Calculated results with some random noise added

Task: estimate the approximate HSE06 result for In on Hf's site next to Si on Hf's site in monoclinic HfO2 (P21/c).
Answer: binding energy (positive if they attract) (between neutral defects) 1.23 eV

Task: estimate the approximate HSE06 result for the nearest-neighbour configuration of one Mg atom in place of a host Zr atom and Cl at a site normally held by O in monoclinic ZrO2.
Answer: binding energy (attraction positive) for Cl_O(+1) + Mg_Zr(-2) → Cl_O–Mg_Zr(-1) 1.3 eV

Q: What does approximate HSE06 give for substitutional La on the Zr site immediately neighbouring the Ti_Hf substitutional defect in HfZrO4 (Pc) (an ordered alloy)?
A: The fixed-charge binding energy (q = -3) is -0.65 eV.

Q: What does approximate HSE06 give for calcium on the aluminum site paired with gallium in place of one aluminum atom in 2H-AlN?
A: The association energy for Ca_Al(-1) + Ga_Al(0) → Ca_Al–Ga_Al(-1) is 0.25 eV.

Q: What does approximate HSE06 give for the nitrogen vacancy beside zinc replacing a gallium atom in wurtzite GaN?
A: The binding energy (positive if they attract) (Zn_Ga(-1) + v_N(+3) → Zn_Ga–v_N(+2)) is 2.04 eV.

Task: estimate the approximate HSE06 result for N in place of one O atom next to substitutional Y on the Al sublattice in alpha-Al2O3 (R-3c).
Answer: binding energy (positive if they attract) (N_O(0) + Y_Al(0) → N_O–Y_Al(0)) 0.55 eV

Task: estimate the approximate HSE06 result for substitutional Ca on the Ga sublattice next to a Si_Ga substitution in β-Ga2O3.
Answer: binding energy (positive if they attract) (Ca_Ga(-1) + Si_Ga(+1) → Ca_Ga–Si_Ga(0)) 0.02 eV

Q: What does approximate HSE06 give for a complex of Y substituting for La and the La vacancy at nearest-neighbour separation in hexagonal La2O3 (P-3m1)?
A: The binding energy (positive if they attract) (Y_La(0) + v_La(-3) → Y_La–v_La(-3)) is 0.55 eV.

Task: estimate the approximate HSE06 result for substitutional N on the O site and N substituting for O on neighbouring sites in rutile SnO2 (P42/mnm).
Answer: energy gain upon N_O(-1) + N_O(0) → N_O–N_O(-1) 0.04 eV

Q: What does approximate HSE06 give for the Te_Si-O_i pair in diamond cubic Si?
A: The charge-conserving binding energy for Te_Si(+2) + O_i(0) → Te_Si–O_i(+2) is 0.14 eV.

Q: What does approximate HSE06 give for the Sn_Si substitutional defect and a vacant O site on neighbouring sites in α-quartz SiO2 (remark: the host may rearrange around Sn_Si–v_O(-2))?
A: The Fermi-level-dependent binding energy at the conduction band's bottom is 2.77 eV.

Task: estimate the approximate HSE06 result for a vanadium-on-silicon substitution neighboring a phosphorus-on-silicon substitution in 4H-carborundum.
Answer: binding energy E$_b$ for neutral defects (energy released on pairing) 1.78 eV